These calculated values have been blurred a little, so none is exact

wurtzite ZnO, interstitially diffusing N [+1], unpaired electrons: 2 by approximate HSE06 -> migration barrier (in all three dimensions) 3.48 eV